Ga20Al28Mn9Sc9Y3Ca3 [I-4m2]; ML-DFT-r2SCAN; formation energy: -0.48 eV/atom
Hf2MnRb2Se6 [C2/m]; ML-r²SCAN+rVV10; formation energy: -1.49 eV/atom
InCrMg2N4 [Cmc2_1]; ML-DFT-r2SCAN; formation energy: -0.61 eV/atom
NiSrN3 [C2/m]; ML-DFT-r2SCAN; formation energy: -0.37 eV/atom
CrB2N4 [R-3]; ML-DFT-HSE06; formation energy: -0.62 eV/atom
Hf4Zr3Pt2N4 [Pmm2]; ML-DFT-PBEsol; formation energy: -1.53 eV/atom
Zr2MgSrN4 [Cmcm]; ML-DFT-r2SCAN; formation energy: -1.56 eV/atom
C3H5CuN4S [P2_1/c]; ML-r²SCAN+rVV10; formation energy: -0.01 eV/atom
ZrRuIrIn [F-43m]; ML-DFT-r2SCAN; formation energy: -0.68 eV/atom
Hf4Ca3RaO12 [Pm]; ML-DFT-HSE06; formation energy: -3.43 eV/atom
PaCa3LiN4 [Pnna]; ML-DFT-r2SCAN; formation energy: -1.33 eV/atom
Sr2IrGa7 [P-4m2]; ML-DFT-r2SCAN; formation energy: -0.49 eV/atom
Ba8P5H [P-1]; ML-DFT-HSE06; formation energy: -1.07 eV/atom
CsGdW2O8 [C2/c]; ML-DFT-r2SCAN; formation energy: -2.76 eV/atom
IrTeO4 [C2/m]; ML-DFT-r2SCAN; formation energy: -0.86 eV/atom
ScHPo [P6_3/mmc]; ML-DFT-r2SCAN; formation energy: -0.82 eV/atom
Sn7CuMg8As16 [I-4]; ML-HSEsol; formation energy: -0.33 eV/atom
CdTl2SiTe4 [C2]; ML-HSE06+D3; formation energy: -0.29 eV/atom
NaTe3H10P2O7N·H2O [P-1]; ML-r²SCAN+rVV10; formation energy: -1.05 eV/atom
AuSn2In2Ca6S [P-3m1]; ML-DFT-r2SCAN; formation energy: -0.94 eV/atom
Nd2O2Te (neodymium oxytelluride) [I4/mmm]; ML-r²SCAN+rVV10; formation energy: -3.24 eV/atom
Mg2ClF3 [P-3m1]; ML-r²SCAN+rVV10; formation energy: -3.42 eV/atom
RuWC4 [Pmma]; ML-DFT-r2SCAN; formation energy: 0.07 eV/atom
CrMo4V8 [C2/m]; ML-DFT-r2SCAN; formation energy: -0.06 eV/atom
C5H4BrTaO3Te [P2_1/c]; ML-r²SCAN+rVV10; formation energy: -0.66 eV/atom
VBiEu2O6 [Cmc2_1]; ML-DFT-r2SCAN; formation energy: -2.71 eV/atom
Hf6ZrRu [Cmmm]; ML-DFT-r2SCAN; formation energy: -0.12 eV/atom
KNaO2H2 [P2_1/m]; ML-DFT-r2SCAN; formation energy: -1.44 eV/atom
HgLaCaRbCs2Cl10 [P-1]; ML-r²SCAN+rVV10; formation energy: -2.27 eV/atom
Au9AgCu2 [P4/mmm]; ML-DFT-r2SCAN; formation energy: -0.01 eV/atom
HgMg2O3 [Fdd2]; ML-r²SCAN+rVV10; formation energy: -2.04 eV/atom
ZrMg2Al6 [P-4m2]; ML-DFT-r2SCAN; formation energy: -0.16 eV/atom